Estimated by a model fitted to DFT

* cubic CsPbF3(110) covered by Ruddlesden-Popper Ba2ZrS4(001): ML-estimated r2SCAN+rVV10 work of separation 0.4 J/m^2
* P63/mmc Hf(0001) on I-42d AgAlTe2(103): ML-estimated r2SCAN+rVV10 (remark: this method failed a lab check: work of separation) work of separation 2.3 J/m^2